Estimated by a model fitted to DFT

Task: estimate the surrogate HSE06 result for a nearest-neighbor pair of an extra, interstitial F atom and a Zr_Ga substitution in monoclinic Ga2O3.
Answer: charge-neutral pair binding energy 3.81 eV

Task: estimate the ML-predicted HSE06 result for a complex of lithium replacing a zinc atom and tellurium in place of one oxygen atom in B4 ZnO.
Answer: complex binding energy, Li_Zn(0) + Te_O(+2) + 2 h⁺ → Li_Zn–Te_O(+4) 3.29 eV

Task: estimate the estimated HSE06 result for I substituting for O next to C at a site normally held by O in α-Al2O3.
Answer: binding energy (positive if they attract) (C_O(+4) + I_O(+1) → C_O–I_O(+5)) -0.2 eV

Task: estimate the ML-HSE06 result for K replacing a Zr atom next to Na on the Zr site in monoclinic ZrO2.
Answer: complex binding energy for total charge -6 -1.19 eV

Q: What does estimated HSE06 give for the nearest-neighbour configuration of one Br atom in place of a host O atom and one B atom in place of a host Si atom in α-quartz SiO2 (P3221)?
A: The binding energy (positive if they attract) (Fermi level at the conduction band's bottom) is -0.26 eV.

Task: estimate the ML-HSE06 result for the Ga_C-Pd_Si pair in 3C-SiC.
Answer: binding energy (positive if they attract) (Ga_C(0) + Pd_Si(-1) → Ga_C–Pd_Si(-1)) 1.35 eV

Task: estimate the ML-HSE06 result for the nearest-neighbour configuration of a single Zn atom replacing Si and a single N interstitial in silicon.
Answer: complex binding energy with E_F at mid-gap 1.57 eV

Q: What does surrogate HSE06 give for the Lu_Hf-V_Hf complex in monoclinic HfO2?
A: The binding energy (positive if they attract) (Lu_Hf(-1) + v_Hf(+1) → Lu_Hf–v_Hf(0)) is 0.6 eV.

Q: What does ML-estimated HSE06 give for a Ga_B substitution paired with an Y_B substitution in bulk hexagonal BN?
A: The E_B (neutral) is 0.12 eV.

Q: What does surrogate HSE06 give for Al on the In sublattice directly beside substitutional Al on the In site in crystalline InGaZnO4, with Ga and Zn ordered in rows?
A: The pair binding energy at total charge 0 is -0.11 eV.

Task: estimate the ML-predicted HSE06 result for the 1NN complex of Se on the As sublattice with a single Al atom replacing Ga in zinc-blende GaAs.
Answer: neutral complex dissociation energy 0.03 eV

Task: estimate the ML-HSE06 result for the S-on-C substitution in the first coordination shell of one Be atom in an interstitial position in diamond (C).
Answer: binding energy (positive if they attract) (S_C(-1) + Be_i(0) → S_C–Be_i(-1)) 2.08 eV

Q: What does ML-estimated HSE06 give for Nb on Al's site next to O on N's site in wurtzite AlN?
A: The pair binding energy (Nb_Al(0) + O_N(-1) → Nb_Al–O_N(-1)) is 1.72 eV.

Q: What does surrogate HSE06 give for a nearest-neighbor pair of yttrium substituting for zirconium and boron on the hafnium site in Hf0.5Zr0.5O2 in hafnia's polar orthorhombic form, with Hf and Zr in alternate (001) planes?
A: The binding energy with the Fermi level at the host's own trapped hole's level is 1.13 eV.

Q: What does ML-predicted HSE06 give for the nearest-neighbour pair of one Na atom in place of a host Ga atom and Li occupying one Ga site in wurtzite GaN?
A: The binding energy for Li_Ga(0) + Na_Ga(0) → Li_Ga–Na_Ga(0) is 1.82 eV.

Q: What does ML-predicted HSE06 give for Ca on In's site next to F on O's site in bixbyite In2O3?
A: The binding energy (positive if they attract) (Fermi level at the host's own trapped hole's level) is 0.21 eV.